{"compound": "amorphous Ti84Zn16 oxide", "method": "ML-r2SCAN+rVV10", "remark": "a learned potential made the glass", "Young's modulus of elasticity [GPa]": 120}
{"compound": "NF3·3HF", "space_group": "No. 1", "system": "nitrogen interstitial", "method": "ML-r2SCAN with HSE06 band edges", "remark": "further charges may be stable", "charge-state transition level (0/−) referenced to the VBM [eV]": 5.64}
{"compound": "CuZnP", "space_group": "No. 156", "system": "interstitial phosphorus diffusion, path: the easiest", "method": "ML-r2SCAN on a learned potential's paths", "migration barrier [eV]": 0.50}
{"compound": "Mg2HgAl2", "space_group": "No. 139", "method": "ML-r2SCAN+rVV10", "estimated energy gap [eV]": 0.00}